Machine-learning estimates, not calculations

Compound & System & Theory & Remark & (3−/4−) defect level below the bottom of the conduction band [eV] \\
\hline
ferroelectric orthorhombic HfO2 & Ag(Hf)-Ca(Hf) pair & ML-estimated HSE & shallow levels aren't counted & 3.92 \\